{"compound": "Ba2LaNbO6", "space_group": "Fm-3m", "method": "ML-DD-RSH-CAM with spin-orbit coupling", "estimated VBM–CBM gap [eV]": 5.66}
{"compound": "Fm-3m K2O(111) on Fm-3m RbH(100)", "method": "ML-r2SCAN+rVV10", "remark": "this method failed a lab check", "work of separation (WoS) [J/m2]": 0.20}
{"compound": "Tl2Mo2O7", "space_group": "P-1", "method": "ML-r2SCAN meta-GGA", "effective mass of holes [m₀]": 2.67}
{"compound": "SrPtAs2O5", "space_group": "Pnma", "method": "ML-r2SCAN meta-GGA", "remark": "without LO-TO splitting", "highest Γ-point phonon frequency [cm⁻¹]": 845}
{"compound": "solid solution of calcium in ruthenium at a temperature of 800 K", "method": "ML-r2SCAN meta-GGA", "free energy of grain boundary segregation [eV]": -1.12}
{"compound": "monolayer MoSi2N4 on Nb2CS2", "method": "ML-r2SCAN+rVV10", "W_ad (unrelaxed) [J/m2]": 0.33}
{"compound": "Ir(100)–monolayer arsenene interface", "method": "ML-r2SCAN+rVV10", "W_ad (unrelaxed) [J/m2]": 2.55}
{"compound": "BaSb3O7", "space_group": "Pnma", "method": "ML-r2SCAN meta-GGA", "E_f [eV per atom]": -1.76}
{"compound": "Hg0.5625Mg0.4375S0.75Te0.25/AlAs on Al0.1875Ga0.8125As(001)", "method": "ML-HSE06 + SOC", "remark": "this method failed a lab check", "ΔE_c (AlAs relative to Hg0.5625Mg0.4375S0.75Te0.25) [eV]": 0.98}
{"compound": "rubidium cadmium bromide (RbCdBr3)", "space_group": "P63/mmc", "system": "Cd self-interstitial (Cd_i)", "method": "ML-HSE06 hybrid DFT", "remark": "further charges may be stable", "(1+/0) charge transition level above the VBM [eV]": 2.63}
{"compound": "Be2ZrO4 (110)", "space_group": "Pnma", "system": "from the bulk band edges", "method": "ML-r2SCAN meta-GGA", "ionization potential (IP) [eV]": 7.51}
{"compound": "CuAuNb2S4", "space_group": "P-3m1", "system": "T = 300 K", "method": "ML-r2SCAN meta-GGA", "lattice thermal conductivity κ_pure of isotopically pure material [W/m-K]": 12.9}